compound  symmetry  case  functional  remark  result
Sn2InSb  R3m  -  ML-r2SCAN+rVV10  -  predicted VBM–CBM gap 0.00 eV
ZnSBr2  P2/c  -  ML-r2SCAN+rVV10  -  m_h 2.12 m_0
ScKSiS4  P2_1  -  ML-HSE06  -  predicted VBM–CBM gap 3.37 eV
a-Al2O3–Ti3Au interface, with 4.5 interfacial O atoms per nm²  -  -  ML-r²SCAN  a learned potential made the glass; this method failed a lab check  effective work function 3.86 eV
Pt8Mo3Ca2  R-3m  -  ML-r²SCAN  -  shear modulus 76 GPa
Am3Ti6CuO20  C2  -  ML-HSE06  -  predicted VBM–CBM gap 1.54 eV
GaSr2SbSe2  P3m1  (11-20)-oriented surface  ML-r2SCAN+rVV10  -  ionization potential (IP) 4.03 eV
Mg3B2N4  Pmc2_1  -  ML-r²SCAN  -  isotropic average of the lattice thermal conductivity tensor at 300 K without isotopic disorder (phonon Boltzmann equation, r2SCAN meta-GGA) 16.5 W/m-K
BiSbO3  P4/nmm  -  ML-r²SCAN  without LO-TO splitting  maximum zone-center phonon frequency (no LO-TO splitting) 637 cm-1
W2NiGa10ZnAl4  Fm-3m  -  ML-GGA-PBEsol  -  predicted VBM–CBM gap 0.00 eV
4H SiC (11-20) on LiCoO2 (10-14) [R-3m]  -  -  ML-r2SCAN+rVV10  this method failed a lab check  ideal work of separation 2.96 J/m^2
TaIr on top of CdS (000-1)  -  -  ML-r²SCAN  -  interface energy E_int 0.79 J/m^2
Ba3WO6 (tribarium tungstate)  R-3  -  ML-r²SCAN  without LO-TO splitting  maximum zone-center phonon frequency (no LO-TO splitting) 764 cm-1
Pt3Ga on top of GaN (000-1)  -  -  ML-r2SCAN with HSE06 band edges  this method failed a lab check  n-type SBH 1.48 eV
AuCu3 on CdS(0001)  -  -  ML-r²SCAN  -  interface energy E_int 0.75 J/m^2
NbLaSr2O6  P2_1/c  Vac_Nb^×, Nb-rich  ML-r²SCAN  -  formation enthalpy 15.99 eV
V2AlC on top of c-BN (110)  -  -  ML-r2SCAN with HSE06 band edges  this method failed a lab check  n-type SBH 3.11 eV
NaTa2Nb2ZnO8  R-3m  neutral O vacancy, O-rich  ML-r²SCAN  -  formation enthalpy 5.35 eV
non-crystalline MgTaOxNy (Mg:Ta = 53:47, O:N = 70:30)  -  -  ML-r²SCAN  a learned potential made the glass  low-frequency dielectric constant 17.4
Si0.28125Ge0.71875/Si0.96875Ge0.03125 on Si(110)  -  -  ML-HSE06 + SOC  this method failed a lab check  valence band offset of Si0.28125Ge0.71875 with respect to Si0.96875Ge0.03125 0.74 eV
K2SiF6 (110) [Fm-3m] deposited on BaSnO3 (110) [Pm-3m], fit 4  -  -  ML-r2SCAN+rVV10 with HSE06 band edges  -  valence band offset of K2SiF6 with respect to BaSnO3 -3.45 eV
Pd2Ge on BAs(001)  -  -  ML-r2SCAN with HSE06 band edges  this method failed a lab check  n-type SBH 1.45 eV
MnBiSr2O6  P-3m1  -  ML-r2SCAN+U  -  ω_p 1.51 eV
Ru in Ta at 800 K  -  -  ML-r²SCAN  -  free energy of grain boundary segregation -0.43 eV
Li2CaTiF8  I-4  at 300 K  ML-r²SCAN  -  isotopically pure lattice thermal conductivity 2.96 W/m-K
PbNi2Ca2  P4/mbm  (201)-oriented surface  ML-RPBE  -  RPBE-calculated carbon adsorption energy ΔE_C* 2.46 eV
K3GaF6 (potassium hexafluorogallate)  P2_1/c  (010)-oriented surface, from the bulk band edges  ML-HSE06  -  ionization potential (IP) 9.67 eV
non-crystalline Al0.64Si0.36O1.68  -  -  ML-r2SCAN with HSE06's shift  a learned potential made the glass; this method failed a lab check  predicted E_Tauc 6.04 eV
V6La3Ge5  P2/m  (001)-oriented surface  ML-RPBE  -  RPBE-calculated nitrogen adsorption energy ΔE_N* -0.85 eV
Th3SrKSb4As  P1  -  ML-HSE06  -  high-frequency dielectric constant ε_∞ 11.8
Sr2CdRuO6  C2/m  (021) surface  ML-r²SCAN  -  work function 4.48 eV
Au19Rh7Sn7Ag2Mg  C2/m  -  ML-r²SCAN  -  predicted VBM–CBM gap 0.00 eV